Within ML-r2SCAN+rVV10, a stack of two Zr5P2S4 monolayers (remark: this method failed a lab check) is found to have a work of separation W_sep of 0.374 J/m2.
a stack of two ZrTeI monolayers was studied in ML-r2SCAN+rVV10 (remark: this method failed a lab check), where its work of separation W_sep equals 0.275 J/m2.
a stack of two YTe3 monolayers was studied in ML-r2SCAN+rVV10 (remark: this method failed a lab check), where its work of separation W_sep equals 0.380 J/m2.
Within ML-r2SCAN+rVV10, a stack of two NbI2 monolayers (remark: this method failed a lab check) is found to have a work of separation W_sep of 0.240 J/m2.